# Properties predicted by machine learning for known or invented materials

When Al17Cd5S4N3O22 (Cm) is calculated with ML-r²SCAN, the Eb (hole polaron) is 340 meV. We ran ML-r²SCAN on LiAl3(SO4)2(OH)6 (R-3m) and found that its Eb (hole polaron) is 489 meV. We ran ML-r²SCAN on InCuTeS (Cc, monoclinic) and found that its Eb (hole polaron) is 9.2 meV. When HfSrSiO5 (C2/c, monoclinic) is calculated with ML-r²SCAN, the Eb (hole polaron) is 389 meV. We ran ML-r²SCAN on CdMg2Te3 (Fdd2, orthorhombic) and found that its Eb (hole polaron) is 32 meV. When ordered BaSe0.8S0.2 (I4/mmm, tetragonal) is calculated with ML-r²SCAN+rVV10 and r²SCAN, the Eb (hole polaron) is 70 meV. We ran ML-r²SCAN on CaTb2SrO5 (R-3m, rhombohedral) and found that its Eb (hole polaron) is 255 meV. When ordered Mg0.5Zn0.5S (Pmc2_1, orthorhombic) is calculated with ML-r²SCAN, the Eb (hole polaron) is 85 meV. When Eu2Lu2O7 (Cm) is calculated with ML-r²SCAN, the Eb (hole polaron) is 192 meV. When Sr5BeSi4SnB2O19 (P21/c) is calculated with ML-r²SCAN, the Eb (hole polaron) is 491 meV. We ran ML-r²SCAN+rVV10 and r²SCAN on Al2Ga4Te6S3 (Aem2) and found that its Eb (hole polaron) is 24.0 meV. When Sr2Ca2Te2C (P1) is calculated with ML-r²SCAN, the Eb (hole polaron) is 54 meV. We ran ML-r²SCAN on CdCu2GeSeS3 (Pmmm, orthorhombic) and found that its Eb (hole polaron) is 14.9 meV. We ran ML-r²SCAN on Be3SrSe4 (P-62c, hexagonal) and found that its Eb (hole polaron) is 53 meV. We ran ML-r²SCAN on InGeCNO4 (P1, triclinic) and found that its Eb (hole polaron) is 302 meV. When Cu2In2SiS6 (Cc) is calculated with ML-r²SCAN, the Eb (hole polaron) is 39 meV. We ran ML-r²SCAN on GaSi3C3N (Pm, monoclinic) and found that its Eb (hole polaron) is 77 meV. When Sr2TeS (R-3m) is calculated with ML-r²SCAN+rVV10 and r²SCAN, the Eb (hole polaron) is 56 meV. When LuTlSe2 (R-3m, rhombohedral) is calculated with ML-r²SCAN+rVV10 and r²SCAN, the Eb (hole polaron) is 24.4 meV. We ran ML-r²SCAN on Zr2CaO5 (Cmcm, orthorhombic) and found that its Eb (hole polaron) is 308 meV. When RuCeBa2O6 (Fm-3m, cubic) is calculated with ML-r²SCAN, the Eb (hole polaron) is 128 meV. When PbCa2O4 (Pbam, orthorhombic) is calculated with ML-r²SCAN, the Eb (hole polaron) is 257 meV. When ordered ZnSiAs1.5P0.5 (C2, monoclinic) is calculated with ML-r²SCAN, the Eb (hole polaron) is 5.4 meV. We ran ML-r²SCAN on Mg3Ta6O11 (P-3m1) and found that its Eb (hole polaron) is 124 meV. When RuP4 (P2_1/c, monoclinic) is calculated with ML-r²SCAN, the Eb (hole polaron) is 7.7 meV. We ran ML-r²SCAN+rVV10 and r²SCAN on Bi2Mg4Te (I-42d, tetragonal) and found that its Eb (hole polaron) is 16.0 meV. We ran ML-r²SCAN on Ca4As2Te (I-42d, tetragonal) and found that its Eb (hole polaron) is 31 meV. We ran ML-r²SCAN on BiCr2AlO6 (Pnma, orthorhombic) and found that its Eb (hole polaron) is 203 meV. We ran ML-r²SCAN+rVV10 and r²SCAN on C5H12CuIO2S (P-1, triclinic) and found that its Eb (hole polaron) is 107 meV. We ran ML-r²SCAN on Ba2ZnSe3 (Cc, monoclinic) and found that its Eb (hole polaron) is 56 meV. When NiMg2H6 (Fm-3m, cubic) is calculated with ML-r²SCAN, the Eb (hole polaron) is 96 meV. We ran ML-r²SCAN+rVV10 and r²SCAN on Cs2Ba3Sn2Po2Pt (Immm) and found that its Eb (hole polaron) is 20.5 meV.